Estimates, from a fitted model

Columns: ML-estimated mean atomic volume [Å³]; ML-estimated bulk modulus K [GPa]; ML-estimated energy of formation [eV per atom]; ML-estimated modulus of rigidity [GPa]; ML-estimated Debye characteristic temperature [K]
KMn4O3N2H4Br: 13.72 41.9 -1.19 20.3 320
molybdenum zirconium silicide Mo₅Zr₂.₆₁Si₀.₃₉: 17.71 200 -0.17 73 370
LiO4TiGa: 10.24 133 -2.76 69 610
cesium mercury telluride Cs₂HgTe₂ [I4/mmm]: 46.3 12.8 -0.89 6.2 99
potassium silver telluride KAg₇Te₄: 25.3 41.3 -0.27 12.0 140
CsLiC3N7O: 14.37 20.3 -0.18 9.9 260
Cr₂P₃Rb₃S₁₂: 25.5 19.7 -0.87 11.0 220
potassium yttrium copper oxide KYCuO₃: 14.28 96 -2.34 52 430
strontium lanthanum oxide SrLa₂O₄: 16.68 91 -3.52 48.1 360
K2SrBi4P2O13: 15.70 52 -2.06 26.8 270
RuSi₃: 13.96 166 -0.28 98 550
rubidium indium antimonide Rb₃InSb₂: 41.9 15.9 -0.49 7.6 140
Tb-In-Co compound TbIn₅Co: 22.0 76 -0.33 40.3 260
Rb2TeSO6: 17.70 22.8 -1.76 12.5 220
Ca2Pd2Sn: 22.7 66 -0.80 25.4 230
PrSi4Ir6: 14.92 230 -0.81 111 350